Rough figures, taken from calculations and perturbed at random.

Property: metastable (+/0) CTL below the CBM; system: the F_O–H_i complex in hafnon (hafnium silicate); approximate DFT-HSE06 value: about 5.16 eV.
Method: approximate DFT-HSE06; property: metastable (0/-) CTL below the CBM; structure: P on Si's site next to a vacancy of Zr in ZrSiO4 (I41/amd) (remark: P_Si–v_Zr can rearrange into a lower defect); value: about 5.48 eV.
In approximate DFT-HSE06, the metastable (+/0) CTL below the CBM associated with the Mg_Ti–H_i complex in rutile (titanium dioxide) (remark: sensitive to the host's soft mode; the host may rearrange around Mg_Ti–H_i(+1)) is about 2.87 eV.
Applied to a vacancy of O next to a vacancy of Si in ZrSiO4 (I41/amd) (remark: the host may rearrange around v_O–v_Si(+1); v_O–v_Si can rearrange into a lower defect), approximate DFT-HSE06 gives the metastable (+/0) CTL below the CBM as about 4.13 eV.
Our approximate DFT-HSE06 estimate of the metastable (3+/2+) CTL below the CBM for N on O's site next to a vacancy of O in hexagonal La2O3 (P-3m1) (remark: a level of N_O–v_O may be missing) is 3.5 eV.
The approximate DFT-HSE06 value of the metastable (4+/3+) CTL below the CBM for the Hf_Zr–N_O complex in monoclinic zirconia (P21/c) is about 3.9 eV.
Entry for the C_O–Cu_i complex in corundum (alumina) (remark: C_O–Cu_i(+7) may not be converged; the host may rearrange around C_O–Cu_i(+7); a level of C_O–Cu_i may be missing): approximate DFT-HSE06 metastable (7+/6+) CTL below the CBM = about 7.08 eV.
What does approximate DFT-HSE06 give for the metastable (2+/+) CTL below the CBM of the C_O–H_i complex in monoclinic hafnium oxide (P21/c)? 3.27 eV.
